Surrogate-model predictions

trigonal tin diselenide (0001) on top of cubic boron phosphide (111)B by ML-estimated r2SCAN+rVV10 -> separation work 0.76 J/m²
tetragonal pentavanadium trisilicide (100) on top of cubic chromium(100) by ML-estimated r2SCAN+rVV10 -> separation work 3.99 J/m²
cubic calcium selenide (100) on top of hafnium oxide (010) [Pbca] by ML-estimated r2SCAN+rVV10 -> separation work 0.77 J/m²
Sr(111) on ThO2(110) (fluorite structure) by ML-estimated r2SCAN+rVV10 (remark: this method failed a lab check: a work of adhesion's change between two substrates) -> ideal work of separation (W_sep) 0.9 J/m²
cubic VRh₃(110) on top of cubic platinum(110) by ML-estimated r2SCAN+rVV10 -> separation work 6.06 J/m²
sodium(110) on a potassium chloride (110) substrate by ML-estimated r2SCAN+rVV10 (remark: this method failed a lab check: a work of adhesion's change between two substrates) -> ideal work of separation (W_sep) 0.29 J/m²
Pnnm InS(010) on Pnma GaO2H(100) by ML-estimated r2SCAN+rVV10 -> separation work 0.73 J/m²
rhombohedral LiPb(11-20) on top of orthorhombic zirconium disilicide (021) by ML-estimated r2SCAN+rVV10 -> separation work 1.22 J/m²
rhombohedral HgIn(01-12) on top of tetragonal ruthenium dioxide (100) by ML-estimated r2SCAN+rVV10 -> separation work 1.41 J/m²
Pmmn Cu3Al(021) on P6/mmm TiB2(10-11) by ML-estimated r2SCAN+rVV10 -> separation work 3.27 J/m²
tetragonal zirconium dihydride (112) on top of cubic lead(100) by ML-estimated r2SCAN+rVV10 -> separation work 1.38 J/m²
cubic copper(111) on top of hexagonal ThNi₂(10-10) by ML-estimated r2SCAN+rVV10 -> separation work 3.19 J/m²